According to ML-r2SCAN+rVV10, Tm4Sn2GeTe6S6 [Pnma] has a mean electron mass of 0.46 m_e.